Surrogate-model predictions

Task: estimate the ML-r²SCAN+rVV10 result for a cubic ZrN(100)/hexagonal Hf(0001) stack.
Answer: work of separation 3.04 J/m²

Task: estimate the ML-r²SCAN+rVV10 result for a tetragonal LaOBr(001)/orthorhombic PdSe₂(001) stack.
Answer: work of separation 0.35 J/m²

Task: estimate the ML-r²SCAN+rVV10 result for P4/mmm MnGa(001) on Pnma Cr3C2(001).
Answer: work of separation 5 J/m²

Q: What does ML-r²SCAN+rVV10 give for a trigonal Sc₂C(0001)/CsCl-type ErMg(111) stack?
A: The work of separation is 2.15 J/m².

Q: What does ML-r²SCAN+rVV10 give for a L12 ScRh₃(100)/orthorhombic perovskite NaMgF₃(101) stack (remark: this method failed a lab check: work of separation)?
A: The work of separation is 1.13 J/m².

Task: estimate the ML-r²SCAN+rVV10 result for a body-centered cubic Na(110)/cubic Si(100) stack (remark: this method failed a lab check: work of separation).
Answer: work of separation 1.5 J/m²

Task: estimate the ML-r²SCAN+rVV10 result for a cubic LuMg(111)/cubic ThN(111) stack.
Answer: work of separation 2.11 J/m²

Q: What does ML-r²SCAN+rVV10 give for a face-centered cubic Pd(110)/cubic ZnGa₂O₄(111) stack (remark: this method failed a lab check: work of separation)?
A: The work of separation is 2.43 J/m².

Q: What does ML-r²SCAN+rVV10 give for a cubic YbHg(111)/cubic perovskite RbCaF₃(110) stack (remark: this method failed a lab check: work of separation)?
A: The work of separation is 0.93 J/m².

Task: estimate the ML-r²SCAN+rVV10 result for P63/m Nb3Se4(11-20) on Pm-3m LaSn3(111).
Answer: work of separation 0.91 J/m²

Q: What does ML-r²SCAN+rVV10 give for P42/mnm NiF2(110) on F-43m DyNiSb(100)?
A: The work of separation is 1.3 J/m².

Q: What does ML-r²SCAN+rVV10 give for Fddd TiSi2(010) on I4/mmm La2BiO2(101)?
A: The work of separation is 1.46 J/m².

Task: estimate the ML-r²SCAN+rVV10 result for an orthorhombic SiS₂(110)/tetragonal ZnGeP₂(100) stack.
Answer: work of separation 0.21 J/m²

Task: estimate the ML-r²SCAN+rVV10 result for a cubic BaNbO₃(110)/tetragonal ThOTe(001) stack (remark: this method failed a lab check: work of separation).
Answer: work of separation 0.54 J/m²

Task: estimate the ML-r²SCAN+rVV10 result for a rhombohedral RbSmSe₂(0001)/cubic Xe(100) stack.
Answer: work of separation 0.11 J/m²

Task: estimate the ML-r²SCAN+rVV10 result for a CsCl-type TbMg(100)/tetragonal BiOBr(001) stack (remark: this method failed a lab check: work of separation).
Answer: work of separation 1.72 J/m²